Estimates only: a machine-learned model predicted what each named method would give, and no value below is a calculation or measurement. Some random noise has been added.

The segregation energy (minimum dopant energy over interface sites minus its energy within the semiconductor) for one Au atom in an interstitial position at the junction of HfN (rock salt) and Si(001) (remark: an idealized interface), according to ML-r2SCAN, is -1.8 eV.
Here the interface segregation energy (lowest-energy interface site minus semiconductor bulk site) for the Al_i defect at the interface of Si(001) with an overlayer of Cr3Ga (remark: an idealized interface) is given by ML-r2SCAN as -2.7 eV.
When one Zn atom in an interstitial position at the boundary between SiGe(110) and a film of V3Ge (remark: an idealized interface) is treated with ML-r2SCAN, the dopant segregation energy (best interface site relative to the semiconductor interior, negative if the interface is preferred) is -1.8 eV.
The ML-r2SCAN value of the segregation energy (energy change on moving the dopant from inside the semiconductor to its most stable interface site) for substitutional Bi at the interface of BaSi6 on Si(001) (remark: an idealized interface) is about -1.3 eV.
For the best-site segregation energy for a single Ru interstitial at the buried interface of Pd2Ge (Fe2P type)-covered Si(111) (remark: an idealized interface), the ML-r2SCAN value is -1.8 eV.
According to ML-r2SCAN, the minimum segregation energy (interface minus semiconductor interior, at the most favourable site) for S substituting for Ge at the boundary between Ge(001) and a film of Rh2Sn (remark: an idealized interface) equals -1.8 eV.
Question: For a single Sc interstitial at the boundary between Si(110) and a film of GdSi2 (remark: an idealized interface), what is the segregation energy (minimum dopant energy over interface sites minus its energy within the semiconductor) in ML-r2SCAN? Answer: -2.5 eV.
The ML-r2SCAN data give the segregation energy per dopant atom for the B_i defect located at the SiGe(110)/Lu boundary (remark: an idealized interface) as -3.3 eV.
For reference, the ML-r2SCAN best-site segregation energy for an interface between Ta2Ni (relaxed from COD 1524530) and Si(111) containing an extra C atom between lattice sites (remark: an idealized interface) is -1.9 eV.
The segregation energy that ML-r2SCAN assigns to a single Ti interstitial at the interface between YGe and Si(110) (remark: an idealized interface) is -2.1 eV.
Property: interface segregation energy (referenced to the dopant inside the semiconductor, negative if the best interface site attracts it); system: interstitial vanadium at the interface that Si(111) forms with Zr5Ge3 (remark: an idealized interface); ML-r2SCAN value: about -2.7 eV.
Our ML-r2SCAN estimate of the solute segregation energy (energy with the dopant at its preferred interface site less that with it in the semiconductor) for an extra Cu atom between lattice sites at the interface between Sr5Ge3 and Si(110) (remark: an idealized interface) is -1.5 eV.
With exchange and correlation described by ML-r2SCAN, the segregation energy (negative when the best interface site is more stable than a site inside the semiconductor) for a substitutional S atom in the interfacial region of Sr/Si(110) (remark: an idealized interface) is -3.1 eV.
Based on ML-r2SCAN, the segregation energy (energy change on moving the dopant from inside the semiconductor to its most stable interface site) for Ti at an interstitial site at the buried interface of PdIn (CsCl type)-covered Ge(001) (remark: an idealized interface) is estimated at -1.6 eV.
If you need the dopant segregation energy (best interface site relative to the semiconductor interior, negative if the interface is preferred) for interstitial Li at the boundary between Si(110) and a film of ZrSi2 (remark: an idealized interface), ML-r2SCAN gives -0.87 eV.
The interface segregation energy (lowest-energy interface site minus semiconductor bulk site) for P at a site normally held by Si in the interfacial region of TiN/Si(111) (remark: an idealized interface), according to ML-r2SCAN, is -1.01 eV.
According to ML-r2SCAN, the dopant segregation energy (best interface site relative to the semiconductor interior, negative if the interface is preferred) for the YGe (CrB type)/Si(110) interface with one O atom in an interstitial position (remark: an idealized interface) equals -1.71 eV.
